Surrogate-model predictions

Calculations on a Ca(111) coating on MoB(112) (α-MoB type) with estimated r2SCAN+rVV10 (remark: this method has passed no lab check, and failed one on pairs that react) yield an ideal work of separation (W_sep) of 2.74 J/m2.

Calculations on an Ir(001) coating on Ni2Si(101) (Co2Si type) with estimated r2SCAN+rVV10 (remark: this method has passed no lab check, and failed one on pairs that react) yield an ideal work of separation (W_sep) of 4.93 J/m2.

Calculations on ZrTe2(0001) (P-3m1) deposited on TaP(001) (I41md) with estimated r2SCAN+rVV10 yield a separation work of 2.07 J/m2.

With estimated r2SCAN+rVV10, we obtain for Er2O2Se(0001) (P-3m1) deposited on InS(010) (Pnnm) a separation work of 0.91 J/m2.

Calculations on Mo2N(001) (I41/amd) deposited on BiOBr(001) (P4/nmm) with estimated r2SCAN+rVV10 (remark: this method failed a lab check: work of separation) yield a separation work of 0.76 J/m2.

With estimated r2SCAN+rVV10, we obtain for V3Ge(111) (Pm-3n) deposited on WC(11-20) (P-6m2) a separation work of 5.09 J/m2.

With estimated r2SCAN+rVV10, we obtain for P4/mmm NbRu(111) on P6/mmm HfB2(10-11) a separation work of 4.64 J/m2.

Calculations on NbIr3(110) (Pm-3m) deposited on Ti2AlC(0001) (P63/mmc) with estimated r2SCAN+rVV10 yield a separation work of 6.17 J/m2.

Calculations on LuRh2(100) (Fd-3m) deposited on PbTe(100) (Fm-3m) with estimated r2SCAN+rVV10 (remark: this method failed a lab check: work of separation) yield a separation work of 1.96 J/m2.

With estimated r2SCAN+rVV10, we obtain for Mg(0001) (P63/mmc) deposited on VIr3(110) (Pm-3m) a separation work of 3.69 J/m2.

Calculations on Zr2InN(0001) (P63/mmc) deposited on In(101) (I4/mmm) with estimated r2SCAN+rVV10 yield a separation work of 3.24 J/m2.

Calculations on Fm-3m Cs2TeBr6(100) on P63mc GaN(11-20) with estimated r2SCAN+rVV10 yield a separation work of 0.28 J/m2.